Approximate values: calculated results with some random noise added.

Note on the B-on-Ga or B-on-In substitutional defect at the interface of In₀.₂₅Ga₀.₇₅As on (001) GaAs (at a coverage of 1.56 × 10¹⁴ atoms cm⁻²): energy for Ga-site substitution in the second In₀.₂₅Ga₀.₇₅As atomic layer with respect to the main interfacial site with approximate r²SCAN is 0.01 eV.
In the case of an AlAs₀.₀₆₂₅P₀.₉₃₇₅/GaAs₀.₃₁₂₅P₀.₆₈₇₅ heterostructure (substrate: GaAs₀.₃₁₂₅P₀.₆₈₇₅(001)), the CBM of the second layer relative to the first layer from approximate HSE06 + SOC is about 0.6 eV.
What does approximate r2SCAN (Ansatz, relaxing) give for the segregation energy per defect of a Σ27(552) molybdenum grain boundary with sulfur replacing the host atoms at both the spacious site and the crowded site? about -1.96 eV.
Using approximate PBE0, we find that the (-/3-) CTL above the VBM for the H–O complex (Hᵢ–Oᵢ) in ordered Hf₀.₅Zr₀.₅O₂ (Pc, ordered alloy) is about 5.09 eV.
The entry for Mg in place of Ge or Si at the interface of Si0.75Ge0.25 on Si(001) (1.69×10¹⁴ per cm²) (remark: the alloy is an ordered stand-in) records the approximate r²SCAN ΔE (substituting for Si in Si atomic layer 2, relative to the main interface site) as 0.16 eV.
Next is P interstitial migration in TiO₂ (I4₁/amd, anatase, +5 charge state), where approximate r²SCAN puts the 3D migration barrier at about 2.45 eV.
